Rb2BaP2O6 [C2/m]
functional: ML-r2SCAN
Debye temperature: 293 K

CsMnIrH6 [P2_1/c]
functional: ML-r2SCAN
Debye temperature: 207 K

TaCrPt6 [P4/mmm]
functional: ML-r2SCAN
Debye temperature: 315 K

Sr2CuAuP2 [Pc]
functional: ML-r2SCAN
Debye temperature: 303 K